Calculated results with some random noise added

approximate HSE06 predicts that Fe on Ga's site next to In on Ga's site in β-Ga2O3 has a thermodynamic charge transition level (0/-1) from the valence band of 3.68 eV.
approximate HSE06 predicts that a nearest-neighbor pair of Si in place of one Ge atom and Al substituting for Ge in hexagonal GeO2 has a (0/-1) level measured from the valence band maximum of 1.57 eV.
approximate HSE06 predicts that Pt on Si's site next to Se on Si's site in diamond cubic Si (Fd-3m) has an energy of the +1/0 transition above the valence band top of 0.58 eV.
approximate HSE06 gives substitutional Mg on the Hf site as a nearest neighbour of one F atom in place of a host O atom in HfO2 (Pca21) a transition level above valence band (-1/-3) of 5.78 eV.
approximate HSE06 gives substitutional Ge on the Al site and the Al monovacancy on neighbouring sites in α-Al2O3 (remark: Ge_Al–v_Al(-4) may not be converged; Ge_Al–v_Al can rearrange into a lower defect) a -2/-4 charge-state transition energy above the VBM of 6.86 eV.
approximate HSE06 predicts that F on O's site next to N on O's site in Hf0.5Zr0.5O2 in hafnia's polar orthorhombic form, with Hf and Zr in alternate (001) planes has a transition level above valence band (+4/+2) of 1.7 eV.
approximate HSE06 predicts that one As atom in place of a host N atom as a nearest neighbour of a single Ca atom replacing Ga in wurtzite GaN (remark: As_N–Ca_Ga(+4) can rearrange into a lower defect; As_N–Ca_Ga(+4) may not be converged; As_N–Ca_Ga can rearrange into a lower defect; the host may rearrange around As_N–Ca_Ga(+4)) has a transition level above valence band (+4/+3) of 0.02 eV.
approximate HSE06 gives a nearest-neighbor pair of N at a C site and F substituting for C in 4H-SiC a transition level above valence band (+2/0) of 2.11 eV.